A fitted model's guesses for materials that may not exist (not simulated directly):

Calculations on melt-quenched amorphous In0.42Ti0.33Ga0.16Al0.09O1.66 with ML-r2SCAN+rVV10 (remark: a learned potential made the glass) yield a volumetric mass density of 5.4 g/cm^3. Calculations on melt-quenched amorphous S0.57Ge0.26Te0.12Si0.05 with an ML model of a learned potential yield a volumetric mass density of 2.8 g/cm^3. With ML-DFT-r2SCAN, we obtain for the Fe impurity in Al at T = 400 K a grain-boundary segregation free energy ΔG_seg of -0.4 eV. With an ML model of the study of a defect (r2SCAN, against HSE06's band edges), we obtain for a H_i center in cubic Li2Se (Fm-3m, cubic) (remark: further charges may be stable) a defect formation energy at mid-gap under the most favorable growth conditions of 2.3 eV. With ML-DFT-r2SCAN, we obtain for CdIn2ZrN4 (I-42m) a predicted electronic band gap of 1.0 eV. Calculations on LiInSeS (C2/c) with ML-r2SCAN+rVV10 yield a κ_L (avg., isotopically pure, 300 K, r2SCAN-BTE) of 5 W m-1 K-1. Calculations on the NiAl(110)–Mo2N(100) interface with ML-r2SCAN+rVV10 (remark: this method failed a lab check) yield an ideal work of separation of 3.1 J m-2. With ML-DFT-r2SCAN, we obtain for HfTiNbPt (P4mm) a plasma frequency of 4.7 eV.